Q: What does ML-r2SCAN give for LiYSe₂ in R3̄m?
A: The 33 component of the elastic stiffness tensor in Voigt notation is 71 GPa.

Q: What does ML-r2SCAN give for NaLa(SO₄)₂ in P1̄?
A: The 33 component of the elastic stiffness tensor in Voigt notation is 105 GPa.

Task: estimate the ML-r²SCAN+rVV10 result for GeN in C2/m.
Answer: 33 component of the elastic stiffness tensor in Voigt notation 172 GPa

Q: What does ML-r²SCAN+rVV10 give for GeSe in Pnma?
A: The 33 component of the elastic stiffness tensor in Voigt notation is 54 GPa.